| formula | space group | case | theory | remark | result |
|---|---|---|---|---|---|
| Na2Mn2B5NCl13 | #2 | - | ML-r2SCAN+rVV10 | - | energy of formation -1.31 eV per atom |
| F-43m AlP(110)/Fm-3m LiCl(100) heterostructure | - | - | ML-r2SCAN+rVV10 with HSE06 band edges | - | valence offset (film less substrate) 3.12 eV |
| InPaV2O8 | #7 | - | ML-DFT (r2SCAN) | - | static permittivity 22.4 |
| Y7Mg2BeIn7Ir16(100) surface | #24 | - | ML-DFT (r2SCAN) | - | surface energy 1.62 J/m² |
| CsLi2Sc3Te6(010) surface | #70 | from the bulk band edges | ML-r2SCAN+rVV10 | - | ionization potential 4.37 eV |
| Ni5AlSi2 | Pbam | (041) surface | ML-DFT (r2SCAN) | - | surface energy 1.72 J/m² |
| Al4SbP3 | #215 | P-site N (N_P), at the allowed chemical potentials that minimize its formation energy | ML-r2SCAN+rVV10 with HSE06 band edges | further charges may be stable | formation energy with Fermi level in mid gap 1.72 eV |
| Rb2PtCl6 | #225 | Cl-site S (S_Cl) | ML-r2SCAN+rVV10 with HSE06 band edges | further charges may be stable | transition level above valence band (0/-1) 3.00 eV |